Estimates for ideal, clean interfaces

## Ba(110) on ZnO(10−10) (wurtzite structure)
ML-estimated r2SCAN+rVV10 results
remark: this method failed a lab check: a work of adhesion's change between two substrates
W_sep: 1.54 J/m^2

## ZrTe(11-20)/TaN(10-11) (P-6m2) interface
ML-estimated r2SCAN+rVV10 results
W_sep: 2.75 J/m^2